ML-r2SCAN+U predicts that BaCoS$_2$O$_8$ in R$\bar{3}$, #148 has a conduction-band effective mass along c of 37 mₑ.